ML estimates for known or invented materials.

According to ML-r2SCAN+rVV10, a-ZnO–Ga₂O₃ (91.3 mol% ZnO, 8.7 mol% Ga₂O₃) (remark: a learned potential made the glass) has an energy of formation from the elements of -1.6 eV per atom.

At the ML-r2SCAN+rVV10 level, Pd₄Ni₃Sb (001) (space group Pmma) shows a surface energy per unit area of 1.6 J/m2.

At the ML-r2SCAN+rVV10 with HSE06 band edges level, Ca (111) bonded to KTaO₃ (110) shows an n-SBH of -0.5 eV.

At the ML-r2SCAN+rVV10 level, C₁₅H₁₅IN₂O₄ (space group Cc) shows an E_form of -0.2 eV per atom.

At the ML-r2SCAN meta-GGA level, CsMg₂Sc₂Ir₂Ru₂ (space group P31m) shows a bulk modulus K of 50 GPa.

According to ML-r2SCAN meta-GGA, AlB₂AsSe₂ (space group Pmmn) has an estimated energy gap of 1.3 eV.

At the ML-RPBE level, Ba₂LaTaO₆ (112) (space group C2/m) shows a RPBE ΔE_ads(*N) of 1.7 eV.

At the ML-r2SCAN meta-GGA level, Zr2Ni on InAs(110) shows an interfacial energy γ of -0.5 J/m2.

According to ML-r2SCAN meta-GGA, the (103) surface of Co3Ir3Ga2 (space group P4/mmm) has a work function of 4.9 eV.

At the ML-r2SCAN with HSE06 band edges level, a Rb vacancy defect in RbMgSe₃ (space group P2₁/c) (remark: further charges may be stable) shows a (0/-) thermodynamic transition level above the valence band edge of 0.5 eV.

At the ML-r2SCAN+rVV10 with HSE06 band edges level, Ga₂AsP (001) [zincblende (100)] covered by Re (10-11) (remark: this method failed a lab check) shows an n-SBH of 1.1 eV.

According to ML-r2SCAN meta-GGA, the (001) surface of SrIrSiN (space group P4/nmm) has a work function of 1.7 eV.

At the ML-r2SCAN meta-GGA level, Zr₅₄Mo₁₁B₃₅ amorphous alloy (at.%) (remark: a learned potential made the glass) shows an energy of formation from the elements of -0.2 eV per atom.

At the ML-r2SCAN+rVV10 level, LiScU₂O₄Cl₈ (space group C2/m) shows a bulk modulus K of 23 GPa.

According to ML-r2SCAN, quasi-harmonic to first order, HfNbBi₂ (space group Amm2) has an αV/3 at 300 K (r2SCAN) of 10 ppm/K.

At the ML-r2SCAN+rVV10 level, Ba₂Ra₂Na₂BiSbO₂ (104) (space group P4/mmm) (from the bulk band edges) shows an ionisation energy of 2.3 eV.

At the ML-r2SCAN meta-GGA level, a neutral Hg vacancy in ScHf4Hg4 (space group I4/m) (Hg-rich) shows a defect formation enthalpy ΔHf of 1.8 eV.

According to ML-r2SCAN meta-GGA, Li2Ca2HfO5 (space group C2/m) has a shear elastic modulus of 68 GPa.

According to ML-r2SCAN+U, Ni2FeGaMo2O8 (space group Pmma) has a shear elastic modulus of 70 GPa.

According to ML-r2SCAN+U, Cu₂NiO₂ (space group C2/c) has an estimated energy gap of 0.9 eV.

At the ML-HSE06 hybrid DFT level, MnAl2GeMoP2O10 (space group P21/c) shows an estimated energy gap of 3.4 eV.

According to ML-r2SCAN meta-GGA, Mo₂GaHf₂ (110) (space group P4/mbm) has a work function of 4.0 eV.

According to ML-r2SCAN+D3, a-Ga₁₈Sb₁₉S₆₃ (at.%) (remark: a learned potential made the glass) has an estimated bandgap energy with band tails omitted of 1.8 eV.

At the ML-r2SCAN+rVV10 level, a-TiO₂–La₂O₃–Nb₂O₅–Al₂O₃ (90.7 mol% TiO₂, 5.5 mol% La₂O₃, 2.7 mol% Nb₂O₅, 1.1 mol% Al₂O₃) (remark: a learned potential made the glass) shows a dens. of 4.3 g/cc.